Machine-learning estimates for materials that may not exist (not first-principles results)

Within ML-r2SCAN+rVV10, monoclinic C8H10F2 (C2/c) is found to have an electron effective mass of 2.73 m0.

Within ML-GW (G₀W₀@r2SCAN), CoIn2GaO6 (Amm2) is found to have a predicted band gap of 2.20 eV.

Li2Mn3O7 (P-1) was studied in ML-HSE06, where its predicted band gap equals 3.34 eV.

Within ML-r²SCAN, cubic C4 Ti3 V1 (Pm-3m) is found to have a formation energy per atom of -0.86 eV/atom.

Within ML-r²SCAN, monoclinic Ca2 O6 Ta1 Yb1 (P21/c) (at T = 300 K) is found to have a κL (isotopically pure) of 3.6 W/mK.

the Li (110)/rutile-structured RuO2 (100) interface was studied in ML-r2SCAN+rVV10 (remark: this method failed a lab check), where its interfacial cleavage energy equals 3.95 J/m².

orthorhombic Li1 N1 Ru7 (Imm2) was studied in ML-r²SCAN, where its incompressibility equals 260 GPa.

Within ML-r2SCAN+rVV10, tetragonal Hg2 S4 Sn1 (I-42m) is found to have an electron effective mass of 0.161 m0.

Within ML-r2SCAN+rVV10, glassy SiO2–ZnO (97 mol% SiO2, 3 mol% ZnO) (remark: a learned potential made the glass) is found to have a density (d) of 2.25 g/cm3.

Within ML-HSE06, amorphous Si91Fe9 oxynitride with 14% N (remark: a learned potential made the glass) is found to have a predicted electronic gap counting tail states of 4.22 eV.

Within ML-r²SCAN, rhombohedral Ag1 Gd1 S2 (R-3m) is found to have a low-frequency dielectric constant of 15.8.

Within ML-r2SCAN+rVV10, amorphous Si63Ta37 oxynitride with 12% N (remark: a learned potential made the glass) is found to have a Young's modulus of elasticity of 82 GPa.